formula, functional, remark, unrelaxed work of separation [J/m²]
AlTi/HfSiO4 stack, ML-DFT (r2SCAN), a learned potential made the glass, 1.6